Machine-learning estimates for materials that may not exist (not simulated directly)

* Mg3B7O13F boracite, fluorine diffusion via vacancies, ion charge: -1, path: the easiest: ML-HSE06 on a learned potential's paths migration barrier 2.42 eV